{"compound": "Ag2O3", "space_group": "Fdd2", "method": "ML-r2SCAN+rVV10", "predicted electronic band gap [eV]": 0.67}